Q: What does ML-r2SCAN give for NiInGa4 (P2_1/m)?
A: The Debye temperature is 250 K.

Q: What does ML-r2SCAN+rVV10 and r2SCAN give for Ca3CdCl8 (R-3m)?
A: The strongest infrared line's intensity is 1065 km/mol.

Task: estimate the ML-r2SCAN+U and HSE06 result for BaSrMnO4 (I4mm).
Answer: electronic polarisability 14 Å³ per formula unit

Task: estimate the ML-r2SCAN result for YbMn4Al2B2Pd3 (Cmmm).
Answer: states at Fermi level 0.50 per eV per atom

Q: What does ML-r2SCAN give for Ca2Ir3PtAl4 (P-4m2)?
A: The formation energy with spin-orbit coupling is -0.9 eV/atom.

Task: estimate the ML-HSE06 result for Li2Sc3GaAs2Te2Se2 (P-4m2).
Answer: estimated band gap with spin-orbit coupling 0.5 eV

Task: estimate the ML-r2SCAN+rVV10 result for cubic SrTiO3 (100)/hexagonal Si3N4 (10-10).
Answer: shortest distance across 1.7 Å

Task: estimate the ML-r2SCAN result for TaYB (Pnma).
Answer: lowest plasma frequency 1.9 eV

Task: estimate the ML-r2SCAN+U result for Ca3CoMnO6 (C2/c).
Answer: Young's modulus 179 GPa

Task: estimate the ML-r2SCAN result for Sc6PdZn (I4/mmm).
Answer: resistivity times mean free path 25 ×10⁻¹⁶ Ω m²

Task: estimate the ML-r2SCAN+rVV10 result for Ba2MgI (R3m).
Answer: resistivity times mean free path along best axis 77 ×10⁻¹⁶ Ω m²

Task: estimate the ML-r2SCAN result for HfCu3Al2 (P6/mmm).
Answer: interband ε2 (1.5 eV) 19